These calculated values have been blurred a little, so none is exact

According to approximate HSE06, the Cu_Zn-Ga_Zn complex in zincite (ZnO) has a stabilization energy of the pair in Cu_Zn(0) + Ga_Zn(+1) → Cu_Zn–Ga_Zn(+1) of -0.06 eV.

At the approximate HSE06 level, a single Li atom replacing Ga next to one Li atom in an interstitial position in wurtzite GaN shows a binding energy with the Fermi level at mid-gap of 1.81 eV.

At the approximate HSE06 level, an empty Ge lattice site and the As_Ge substitutional defect on neighbouring sites in Ge-I shows a defect-pair binding energy for As_Ge(+1) + v_Ge(-4) → As_Ge–v_Ge(-3) of 1.58 eV.

At the approximate HSE06 level, La on Hf's site next to interstitial H in HfZrO4 (Pc) (an ordered alloy) shows a binding energy (positive if they attract) (La_Hf(0) + H_i(+1) → La_Hf–H_i(+1)) of -0.08 eV.